Within ML-DFT-r2SCAN, Cd2GeSiP4 [I-4] is found to have a vibrational free energy (50 K) of 44.8 meV/atom.
MgRu2(ClO4)2F2 [P-1] was studied in ML-r2SCAN+U, where its transverse sound speed equals 2.69 km/s.